These calculated values have been blurred a little, so none is exact

With approximate HSE06, we obtain for Ta substituting for Hf in Hf0.5Zr0.5O2 in hafnia's polar orthorhombic form, with Hf and Zr in alternate (001) planes a transition level above valence band (0/-1) of 4.93 eV.
With approximate HSE06, we obtain for the Zn_Al-V_N complex in wurtzite AlN (remark: at or just beyond a band edge in HSE06) a -2/-3 ionization level above the VBM of 6.26 eV.